ML-HSE06 + SOC gives the In₀.₃₇₅Ga₀.₆₂₅As₀.₃₁₂₅P₀.₆₈₇₅/MgS heterojunction on GaAs(001) (remark: this method failed a lab check) an electron barrier from the first layer into the second of 0.56 eV.